Machine-learning estimates, not calculations

Calculations on Mo substituting for La and one Ba atom in place of a host La atom side by side in A-type La2O3 with ML-HSE06 yield a binding energy (positive if they attract) (between neutral defects) of 3.57 eV.
With estimated HSE06, we obtain for the S_O-Mn_i pair in monoclinic ZrO2 a pair binding energy (S_O(0) + Mn_i(+1) → S_O–Mn_i(+1)) of 0.42 eV.